formula & space group & system & theory & remark & result \\
\hline
β-AlIn0.5Ga0.5O3/β-AlGaO3 on β-Ga2O3(−201) & - & - & an ML model of a dielectric-dependent hybrid + spin-orbit coupling & this method failed a lab check & VBO (β-AlIn$_{0.5}$Ga$_{0.5}$O$_{3}$ relative to β-AlGaO$_{3}$) 0.43 eV \\
As-Ge-Ga-S glass (31 at.% Ge, 13 at.% Ga and 6 at.% S, balance As) & - & - & ML-r2SCAN+rVV10 & a learned potential made the glass & Young modulus 54 GPa \\
Pa-3 CuS2(110) on R-3m KLaO2(10-14), fit 3 & - & - & ML-r2SCAN+rVV10 with HSE06 band edges & this method failed a lab check & n-SBH 3.99 eV \\
CdZnP4 & Pc & - & ML-HSEsol & - & ε(0) 9.7 \\
Ca3SnO & Pm-3m & at 300 K & ML-r²SCAN & - & lattice contribution to thermal conductivity in the isotopically pure limit 7.0 W m⁻¹ K⁻¹ \\
tetragonal silver zinc thallium selenide (AgZn$_{2}$TlSe$_{4}$) & I$\bar{4}$, No. 82 & (100) surface & ML-r²SCAN & - & γ$_{surf}$ 0.47 J/m² \\
Zr3Nb4N8 & P63/mmc & (20-21) surface & ML-r²SCAN & - & γ$_{surf}$ 2.34 J/m² \\
amorphous SiO$_{2}$/HfO$_{2}$ stack with an oxide layer whose cations are 50% cesium and 50% strontium & - & - & ML-r²SCAN & a learned potential made the glass; this method failed a lab check; the HfO2 is largely crystalline & ΔV$_{T}$ -1.793 V \\
tetragonal Li-Ni-In compound LiNiIn$_{4}$ & I4/mcm, No. 140 & neutral vacant Ni site, Ni-rich chemical potentials & ML-r²SCAN & - & E$_{f}$ 0.71 eV \\
strontium silicon magnesium oxide glass (Sr$_{0.59}$Si$_{0.33}$Mg$_{0.08}$O$_{1.33}$) & - & - & ML-r²SCAN & a learned potential made the glass & static relative permittivity 10.7 \\
rhombohedral ScSi$_{2}$O$_{6}$ & R3, No. 146 & - & ML-r2SCAN, quasi-harmonic to first order & - & mean linear thermal expansion coefficient at 300 K from r2SCAN 4.2 ×10⁻⁶ K⁻¹ \\
Si$_{16.6}$Al$_{15}$Y$_{8.9}$O$_{40.5}$N$_{19}$ glass & - & - & ML-r²SCAN & a learned potential made the glass & formation energy E$_{f}$ -2.54 eV/atom \\
CuZn(110) on MoSi2(110) (molybdenum disilicide structure) & - & - & ML-r2SCAN+rVV10 & this method failed a lab check & ideal work of separation (W$_{sep}$) 2.97 J/m² \\
tetragonal aluminum tungsten carbide (AlW$_{8}$C$_{5}$) & P4mm, No. 99 & - & ML-r²SCAN & - & ω$_{p}$ 3.74 eV \\
crystalline RhTi/a-ZrO$_{2}$ stack & - & - & ML-r²SCAN & a learned potential made the glass & unrelaxed W$_{ad}$ 4.04 J/m² \\
rhombohedral ScYbSrLiSbSe$_{2}$ & R$\bar{3}$m, No. 166 & neutral vacant Se site, Se-rich chemical potentials & ML-r²SCAN & - & E$_{f}$ 5.20 eV \\
double perovskite RuLaCa$_{2}$O$_{6}$ & - & - & ML-r2SCAN, quasi-harmonic to first order & - & mean linear thermal expansion coefficient at 300 K from r2SCAN 7.9 ×10⁻⁶ K⁻¹ \\
triclinic calcium bismuth vanadium oxide (Ca$_{2}$BiV$_{3}$O$_{11}$) & P$\bar{1}$, No. 2 & (001) surface, from the bulk band edges & ML-HSE06 & - & E$_{vac}$ − E$_{VBM}$ 7.49 eV \\
monoclinic potassium barium calcium hydride (K$_{2}$BaCaH$_{6}$) & P2$_{1}$/c, No. 14 & - & ML-r²SCAN & - & effective mass of electrons 0.79 m_e \\
zinc (0001) contact to ML molybdenum diselenide & - & - & ML-r2SCAN+rVV10 & - & work per unit area to rigidly separate the interface 0.46 J/m² \\
Ba3ZnCo4Hg4F28 & P2/c & - & ML-r²SCAN & without LO-TO splitting & top zone-centre optical mode 574 cm^-1 \\
K6Pu3Be6PdS24F2 & C2/c & - & ML-r²SCAN & - & effective mass of electrons 18.4 m_e \\
tetragonal sodium gallium germanide (Na$_{2}$Ga$_{5}$Ge$_{3}$) & P$\bar{4}$m2, No. 115 & - & ML-r²SCAN & - & resistivity ρ at 300 K 29.3 micro-ohm cm \\
monoclinic Mn$_{7}$Ba$_{5}$Sr$_{3}$SiO$_{24}$ & Cm, No. 8 & - & ML-r2SCAN+U & - & effective mass of electrons 6.8 m_e \\
amorphous Ga36In35Sn29 oxide & - & - & ML-r²SCAN & a learned potential made the glass & static relative permittivity 14.3 \\
bilayer Ta$_{3}$SiTe$_{6}$ & - & - & ML-r2SCAN+rVV10 & this method failed a lab check & interfacial work of separation 0.362 J/m² \\
CsBiSe2 & R-3m & - & ML-r2SCAN+rVV10 & - & hole mass 1.29 m_e \\
orthorhombic Co-Ni-Pt compound CoNiPt$_{2}$ (001) & Pmmm, No. 47 & - & ML-r²SCAN & - & γ$_{surf}$ 2.08 J/m² \\
LaTa3O9 & Cmcm & (110) surface, from the bulk band edges & ML-HSE06 & - & E$_{vac}$ − E$_{VBM}$ 7.57 eV \\
monoclinic Ca$_{4}$OF$_{14}$ & C2/m, No. 12 & - & ML-r2SCAN+U+rVV10 & - & estimated band gap 1.83 eV \\
tetragonal lithium iron oxide (LiFeO$_{2}$) & I4$_{1}$/amd, No. 141 & - & ML-r2SCAN+U+rVV10 & without LO-TO splitting & top zone-centre optical mode 569 cm^-1 \\
Si9Tc3P3Ir4 & P21/c & - & ML-r²SCAN & - & effective mass of electrons 0.93 m_e \\